compound, method, remark, result
a-Lu0.6B0.4O1.5/InAs insulator-semiconductor interface, ML-r2SCAN with hybrid band edges, a learned potential made the glass; this method failed a lab check, conduction band offset (Lu0.6B0.4O1.5 minus InAs) 3.9 eV
a-Hf0.8Zr0.2O1.22N0.52/4H-SiC insulator-semiconductor interface, ML-r2SCAN with hybrid band edges, a learned potential made the glass; this method failed a lab check, conduction band offset (Hf0.8Zr0.2O1.22N0.52 minus 4H-SiC) 0.0 eV
amorphous Si0.7Ge0.3O2 on 4H-SiC, ML-r2SCAN with hybrid band edges, a learned potential made the glass; this method failed a lab check, conduction band offset (Si0.7Ge0.3O2 minus 4H-SiC) 1.9 eV
a-Si0.6Hf0.4O1.45N0.36/4H-SiC insulator-semiconductor interface, ML-r2SCAN with hybrid band edges, a learned potential made the glass; this method failed a lab check, conduction band offset (Si0.6Hf0.4O1.45N0.36 minus 4H-SiC) 1.6 eV
a-Hf0.7Tm0.3O1.13N0.48/GaN insulator-semiconductor interface, ML-r2SCAN with hybrid band edges, a learned potential made the glass; this method failed a lab check; 4f levels left out, conduction band offset (Hf0.7Tm0.3O1.13N0.48 minus GaN) 1.1 eV
amorphous Ti0.7Sn0.3O2 on GaN, ML-r2SCAN with hybrid band edges, a learned potential made the glass; this method failed a lab check, conduction band offset (Ti0.7Sn0.3O2 minus GaN) 0.5 eV
a-Zn0.8La0.2O1.1/GaN insulator-semiconductor interface, ML-r2SCAN with hybrid band edges, a learned potential made the glass; this method failed a lab check, conduction band offset (Zn0.8La0.2O1.1 minus GaN) -0.1 eV
a-Ba2Sc2O5/single-layer WSe2 insulator-semiconductor interface, ML-r2SCAN with hybrid band edges, a learned potential made the glass; this method failed a lab check, conduction band offset (Ba2Sc2O5 minus WSe2) 2.9 eV
a-Al0.7Mg0.3O1.35/InSb insulator-semiconductor interface, ML-r2SCAN with hybrid band edges, a learned potential made the glass; this method failed a lab check, conduction band offset (Al0.7Mg0.3O1.35 minus InSb) 3.3 eV
a-Ga0.7Zr0.3O1.65/4H-SiC insulator-semiconductor interface, ML-r2SCAN with hybrid band edges, a learned potential made the glass; this method failed a lab check, conduction band offset (Ga0.7Zr0.3O1.65 minus 4H-SiC) -0.3 eV
amorphous Ca0.6Hf0.4O1.4 on SiGe, ML-r2SCAN with hybrid band edges, a learned potential made the glass; this method failed a lab check, conduction band offset (Ca0.6Hf0.4O1.4 minus SiGe) 2.0 eV
a-Si0.9Mg0.1O1.16N0.5/4H-SiC insulator-semiconductor interface, ML-r2SCAN with hybrid band edges, a learned potential made the glass; this method failed a lab check, conduction band offset (Si0.9Mg0.1O1.16N0.5 minus 4H-SiC) 2.4 eV